cubic Ti6Co7Al17 (Fm-3m), (100)-oriented surface by ML-r2SCAN => work function 4.3 eV
Cs3CrCl7 (P21/c) by ML-r2SCAN+U+rVV10 => predicted band gap 0.2 eV
P4_2/mnm MgH2 (101)/Cmce BaSiN2 (010) heterojunction by ML-r2SCAN+rVV10 with HSE06 band edges => valence offset (film less substrate) -3.6 eV
orthorhombic YCu5Ag (Pnma) by ML-PBEsol => shear modulus 46 GPa
SiO2/HfO2 (amorphous, oxide dipole layer with Tc/La = 75/25) by ML-r2SCAN (remark: a learned potential made the glass; this method failed a lab check; the HfO2 is largely crystalline) => threshold shift -0.36 V
hexagonal Hf (hafnium metal) (P6_3/mmc), molybdenum dissolved at low concentration by ML-r2SCAN => heat of solution from its element 1.2 eV
amorphous B2O3-SiO2-K2O (33.8 mol% B2O3 and 13.2 mol% K2O, balance SiO2) by ML-r2SCAN with HSE06's shift (remark: a learned potential made the glass; this method failed a lab check) => predicted Tauc gap 7.1 eV
In0.0625Al0.9375N/Al0.25Ga0.75N on GaN(0001) by ML-HSE06+SOC (remark: this method failed a lab check) => hole barrier from the first layer into the second -0.4 eV
monoclinic Co3Ni5 (P2/m), (21-1)-oriented surface by ML-r2SCAN => adsorption energy of H by r2SCAN -0.6 eV
monoclinic BaTeO3 (barium tellurite) (C2) by ML-r2SCAN => electronic permittivity 3.4
Sr2Ca3Hg10Br30 (P-1) by ML-r2SCAN+rVV10 => formation energy -1.1 eV per atom
amorphous Al38Se43Te19 by ML-r2SCAN+rVV10 (remark: a learned potential made the glass) => Young's modulus 33 GPa